| Compound | Method | Remark | Static dielectric constant |
|---|---|---|---|
| amorphous Ta96S4 oxide | ML-DFT (r2SCAN) | a learned potential made the glass | 19 |